These calculated values have been blurred a little, so none is exact

[approximate HSE06] garnet Y3Al5O12, W_i migration, +2 charge state, unpaired electrons: 2: migration barrier for 3D percolation = 1.25 eV
[approximate r2SCAN] rhombohedral lithium metatantalate, P_i migration, +3 charge state: (0 0 1) in-plane migration barrier = 3.83 eV
[approximate r2SCAN] AlAs (F-43m), Si migration by the vacancy mechanism, zinc-blende, on Al's site, paired with a vacancy of Al, charge -2: migration barrier for 3D percolation = 2.12 eV
[approximate HSE06] CdTe (F-43m), Pd migration by the interstitial mechanism, zinc-blende, charge 0: migration barrier for 3D percolation = 0.46 eV
[approximate r2SCAN] monoclinic hafnium(IV) oxide, Br_i migration, +1 charge state: (1 0 0) in-plane migration barrier = 1.66 eV
[approximate HSE06] bixbyite diindium trioxide, hafnium–vacancy pair moving on the indium sublattice, -2 charge state: migration barrier for 3D percolation = 3.45 eV